Estimates, from a fitted model

# ML-estimated a-axis lattice constant [Å]; ML-estimated Debye temperature [kelvins]
Ca2.7Gd1.3Bi3 [I-43d] | 8.46, 190
V2FeC [P63/mmc] | 2.996, 580
Gd0.48ScY0.52Pt [P-62m] | 7.70, 210
Eu0.25La0.75Pd3 [Pm-3m] | 4.318, 260
EuNi2Bi2Se4F4 [I4/mmm] | 4.491, 200
Sr3La3B5O15 [P63mc] | 8.06, 450
OSi4Co3 [P63/m] | 6.226, 580
TbAl8Cu4 [P6/mmm] | 8.22, 470
Ce2Mn3Au9B7 [P-6] | 8.56, 260
K2CaH4 [I4/mmm] | 4.502, 370
Ge2Sc2Sr [I4/mmm] | 4.598, 340
Sc2SnRu [P4/mmm] | 3.962, 320
LuNiTl4Ge2 [R-3m] | 5.476, 150
Li2Eu1.45Ta2.1Nb0.9O10 [I4/mmm] | 4.051, 430
DyVPO [P4/nmm] | 3.799, 370
NiAs-type IrSb | 3.974, 260